Approximate values from a learned model for known or invented materials (not first-principles results).

Task: estimate the ML-r2SCAN with HSE06's shift result for amorphous Ni70Ta30 oxide (remark: a learned potential made the glass; this method failed a lab check).
Answer: estimated band gap energy by the Tauc method 4.40 eV

Q: What does ML-r2SCAN with HSE06's shift give for amorphous B39Ca33C28 oxide (remark: a learned potential made the glass; this method failed a lab check)?
A: The estimated band gap energy by the Tauc method is 6.53 eV.

Q: What does ML-r2SCAN with HSE06's shift give for amorphous aluminum-germanium-tellurium-selenium (18 at.% Al, 10 at.% Ge, 28 at.% Te and 44 at.% Se) (remark: a learned potential made the glass; this method failed a lab check)?
A: The estimated band gap energy by the Tauc method is 1.04 eV.

Task: estimate the ML-r2SCAN with HSE06's shift result for amorphous germanium-arsenic-phosphorus-selenium (15 at.% Ge, 16 at.% As, 14 at.% P and 55 at.% Se) (remark: a learned potential made the glass; this method failed a lab check).
Answer: estimated band gap energy by the Tauc method 1.57 eV

Q: What does ML-r2SCAN with HSE06's shift give for a-Ti27.3Nb5.2O67.5 (remark: a learned potential made the glass; this method failed a lab check)?
A: The estimated band gap energy by the Tauc method is 4.01 eV.

Q: What does ML-r2SCAN with HSE06's shift give for a-La20.7Zn13.1Ba5.1Ta3.4O57.7 (remark: a learned potential made the glass; this method failed a lab check)?
A: The estimated band gap energy by the Tauc method is 4.42 eV.

Q: What does ML-r2SCAN with HSE06's shift give for amorphous Si60Li24B16 oxide (remark: a learned potential made the glass; this method failed a lab check)?
A: The estimated band gap energy by the Tauc method is 7.22 eV.

Q: What does ML-r2SCAN with HSE06's shift give for amorphous Al71Mo25Zr4 oxide (remark: a learned potential made the glass; this method failed a lab check)?
A: The estimated band gap energy by the Tauc method is 4.01 eV.

Q: What does ML-r2SCAN with HSE06's shift give for a-Hf16.1Al9.8Si9.1O65 (remark: a learned potential made the glass; this method failed a lab check)?
A: The estimated band gap energy by the Tauc method is 5.86 eV.

Task: estimate the ML-r2SCAN with HSE06's shift result for amorphous Al52Ta38Hf10 oxide (remark: a learned potential made the glass; this method failed a lab check).
Answer: estimated band gap energy by the Tauc method 4.94 eV

Q: What does ML-r2SCAN with HSE06's shift give for a-La41Ti3.1O32.4N23.5 (remark: a learned potential made the glass; this method failed a lab check)?
A: The estimated band gap energy by the Tauc method is 2.79 eV.

Q: What does ML-r2SCAN with HSE06's shift give for a-Hf36Ta1.5O36.3N26.3 (remark: a learned potential made the glass; this method failed a lab check)?
A: The estimated band gap energy by the Tauc method is 3.33 eV.